Estimated by a model fitted to DFT

At the surrogate r2SCAN+rVV10 level, Ti(0001) [P63/mmc] grown on Rb2S3(110) [Cmc21] (remark: this method failed a lab check: work of separation) shows a W_sep of 2.5 J/m2.
At the surrogate r2SCAN+rVV10 level, NbPd3(112) [I4/mmm] grown on YSi(010) [Cmcm] shows a W_sep of 2.77 J/m2.
At the surrogate r2SCAN+rVV10 level, LaNi2(100) [Fd-3m] grown on NbGa3(001) [I4/mmm] shows a W_sep of 3.12 J/m2.
According to surrogate r2SCAN+rVV10, SrNbO3(010) [Pnma] grown on ZrO2(100) [Pca21] (remark: this method failed a lab check: work of separation) has a W_sep of 1.46 J/m2.
According to surrogate r2SCAN+rVV10, Ir(111) [Fm-3m] grown on BaMg2P2(0001) [P-3m1] (remark: this method failed a lab check: work of separation) has a W_sep of 2.24 J/m2.
According to surrogate r2SCAN+rVV10, YH2(110) [Fm-3m] grown on TiTe2(0001) [P-3m1] has a W_sep of 1.32 J/m2.
According to surrogate r2SCAN+rVV10, the interface between CuPd(110) and Al-ended Nb2AlC(0001) (remark: this method has passed no lab check, and failed one on pairs that react) has a W_sep of 4.25 J/m2.
According to surrogate r2SCAN+rVV10, In(101) [I4/mmm] grown on TiTc(110) [Pm-3m] has a W_sep of 2.86 J/m2.
According to surrogate r2SCAN+rVV10, R-3m RbTbS2(10-14) on Fm-3m KCl(110) has a W_sep of 0.37 J/m2.
According to surrogate r2SCAN+rVV10, Cs2Se3(010) [Cmc21] grown on Cu3NbSe4(100) [P-43m] has a W_sep of 0.72 J/m2.
According to surrogate r2SCAN+rVV10, Ba2NF(10-14) [R-3m] grown on LiH(100) [Fm-3m] has a W_sep of 0.49 J/m2.
At the surrogate r2SCAN+rVV10 level, P42/mnm MnO2(100) on R-3m Ca2AsI(0001) shows a W_sep of 0.52 J/m2.